Estimates for ideal, clean interfaces

Compound & Theory & Remark & Ideal work of separation (W$_{sep}$) [J m-2] \\
\hline
CuAl(11$\bar{2}$) (C2/m) deposited on V$_2$GaC(10$\bar{1}$0) (P6$_3$/mmc) & surrogate r²SCAN+rVV10 & - & 2.44 \\
Ag(111) (Fm$\bar{3}$m) deposited on CoSi(111) (P2$_1$3) & surrogate r²SCAN+rVV10 & - & 2.27 \\
TiB(001) (Pnma) deposited on Sr$_3$As$_4$(110) (Fdd2) & surrogate r²SCAN+rVV10 & this method failed a lab check: work of separation & 2.61 \\
P42/mnm MoO2(100) on I4/mcm Ir3Si(101) & surrogate r²SCAN+rVV10 & - & 2.11 \\
Co$_2$B(211) (I4/mcm) deposited on Au(111) (Fm$\bar{3}$m) & surrogate r²SCAN+rVV10 & - & 2.91 \\
ScB$_2$(0001) (P6/mmm) deposited on CoGe$_2$(110) (Cmce) & surrogate r²SCAN+rVV10 & - & 4.28 \\
LaH$_2$(111) (Fm$\bar{3}$m) deposited on V$_2$O$_5$(001) (P2$_1$/m) & surrogate r²SCAN+rVV10 & this method failed a lab check: work of separation & 3.77 \\
PtS(112) (P4$_2$/mmc) deposited on SrMg$_2$Sb$_2$(0001) (P$\bar{3}$m1) & surrogate r²SCAN+rVV10 & - & 2.07 \\